# Estimates from a network trained on simulations for possibly hypothetical materials (not first-principles results)

crystal, functional, remark, Wad (capped at 2γ_metal) [J/m2]
Cu3Au (111)–Sn-terminated zirconium tin carbide (0001) interface, ML-r2SCAN+rVV10, this method failed a lab check, 2.39